Q: What does ML-HSE give for RbMgPdBr6 (P312)?
A: The estimated minimum direct band gap is 1.2 eV.

Q: What does ML-r²SCAN give for LiTlCaO3 (P21/m, no. 11)?
A: The estimated minimum direct band gap is 1.8 eV.

Task: estimate the ML-HSE result for CsNa2Lu7O12 (C2/m, no. 12).
Answer: estimated minimum direct band gap 5.1 eV

Q: What does ML-HSE give for TiTaF7 (C2/m, no. 12)?
A: The estimated minimum direct band gap is 2.1 eV.

Q: What does ML-HSE give for FrKH2 (P4/mmm, no. 123)?
A: The estimated minimum direct band gap is 2.9 eV.

Q: What does ML-r²SCAN give for NiGeSi3B28As30 (Cm, no. 8)?
A: The estimated minimum direct band gap is 0.6 eV.

Q: What does ML-HSE give for SrMn(SO3)2 (P21/c, no. 14)?
A: The estimated minimum direct band gap is 5.9 eV.

Task: estimate the ML-r²SCAN result for Cs2AgPO4 (P21, no. 4).
Answer: estimated minimum direct band gap 3.1 eV